According to ML-r2SCAN, Bi3Ga on amorphous HfO2 (remark: a learned potential made the glass) has a work of adhesion W$_{ad}$ for rigid separation of 0.38 J m⁻².